compound & symmetry & case & functional & remark & result \\
\hline
Cd7MgTa32O88 & P312 & - & ML-hybrid DFT (HSE06) & - & predicted VBM–CBM gap 4.6 eV \\
Ti$_{4}$SiC$_{2}$As & P$\bar{6}$m2 & - & ML-DFT (r2SCAN) & - & predicted VBM–CBM gap 0.0 eV \\
CaB2TeO6 & R-3 & - & ML-DFT (r2SCAN) & - & ΔH$_{f}$ -2.3 eV/atom \\
MgZnSeS & R3m & N on Se's site & ML-r²SCAN with HSE06 band edges & further charges may be stable & acceptor level (0/1-) above E$_{v}$ 0.4 eV \\
amorphous 58.5SiO$_{2}$–17Al$_{2}$O$_{3}$–24.6TiO$_{2}$ (mol%) & - & - & ML-r²SCAN+rVV10 & a learned potential made the glass & mass density 2.7 g/cm³ \\
amorphous 37.9In$_{2}$O$_{3}$–52.4SnO$_{2}$–9.7GeO$_{2}$ (mol%) & - & - & ML-r²SCAN+rVV10 & a learned potential made the glass & Young's modulus (Y) 113 GPa \\
BeCdSe$_{2}$(110) slab & Pna2$_{1}$ & - & ML-DFT (r2SCAN) & - & E$_{surf}$ 0.4 J m⁻² \\
Bi$_{2}$Mg$_{3}$Ba$_{3}$N$_{2}$ & P6$_{3}$/mmc & T/K = 300 & ML-r²SCAN+rVV10 & - & lattice thermal conductivity without isotope scattering 2.4 W m-1 K-1 \\
Bi$_{2}$Se$_{3}$(0001) (R$\bar{3}$m) on an AgAlSe$_{2}$(101) (I$\bar{4}$2d) substrate & - & - & ML-r²SCAN+rVV10 & this method failed a lab check & work of separation W$_{sep}$ 0.3 J m⁻² \\
Ba2Li4Ca12Se3S13 & Pm-3m & - & ML-DFT (r2SCAN) & - & predicted VBM–CBM gap 2.5 eV \\
Rb2MoO4 & C2/m & interstitial Rb & ML-DD-RSH-CAM & further charges may be stable & donor level (1+/0) above E$_{v}$ 6.9 eV \\
amorphous Sb$_{13}$Te$_{56}$Se$_{31}$ & - & - & an ML model of a learned potential & - & mass density 5.5 g/cm³ \\